These calculated values have been blurred a little, so none is exact.

In the approximate HSE06+SOC description of GaSb/In0.9375Al0.0625As, pseudomorphic on GaSb(110), the hole barrier from GaSb into In0.9375Al0.0625As is 0.6 eV.
The predicted upper bound for the barrier height of long-range 3-D migration for chlorine interstitial migration in monoclinic zirconium(IV) oxide (-1 charge state) (remark: The r2SCAN search in 240 sites also met a path whose top is at only about 1.1 eV), using approximate r²SCAN, is 3.3 eV.
For the electron barrier from phosphorene into BiOCl of a bilayer with BiOCl on top of phosphorene, approximate r2SCAN+rVV10 with HSE06 band edges yields -0.72 eV.
Approximate PBE0 predicts the (-1/-2) defect level above the top of the valence band for the complex formed by a boron-site vacancy and substitutional magnesium on the boron site in h-boron nitride (remark: Mg_B–v_B(-1) has rearranged away from the named sites; Mg_B–v_B(-2) may not be converged; Mg_B–v_B can rearrange into a lower defect) to be about 3.28 eV.
We consider the complex formed by phosphorus at a substitutional site and phosphorus at a substitutional site in c-elemental silicon, for which the approximate HSE association energy (positive means attraction) for neutral pair from neutral constituents is 0.44 eV.
According to approximate r2SCAN with HSE06 band edges, the Schottky barrier to the conduction band for the YC2/Si(110) contact (remark: this method failed its lab check) equals about 0.59 eV.
Evaluating the upper bound for the barrier height of long-range 3-D migration for vacancy-assisted diffusion of substitutional tungsten on hafnium sites in monoclinic hafnium(IV) oxide (-2 charge state) (remark: The r2SCAN search in the smaller supercell gave a path whose top lies 0.2 eV above this path's highest saddle in that same cell) with approximate r²SCAN gives about 4.60 eV.
Applied to Be on Ga's site next to O on As's site in zinc-blende GaAs (F-43m), approximate HSE gives the association energy (positive means attraction) for neutral pair from neutral constituents as 1.88 eV.
Approximate r2SCAN with HSE06 band edges | the a-HfO2–crystalline Hf interface, interfacial oxygen 2 nm⁻² (remark: a learned potential made the glass; doubtful) | Schottky barrier to the valence band | about 3.93 eV
If approximate r²SCAN is used for Cl in the Ni matrix (T = 750 K), the resulting grain boundary segregation free energy is about -1.34 eV.
